compound  symmetry  system  theory  remark  result
amorphous HfSiO4/largely disordered HfNb interface  -  -  ML-DFT (r2SCAN)  a learned potential made the glass  unrelaxed work of separation 3.1 J/m2
Sb2O5  C2/c  (001) face  an ML model of the study of adsorption in HSE06 (starting from r²SCAN's structures)  -  HSE06 adsorption energy of O 3.5 eV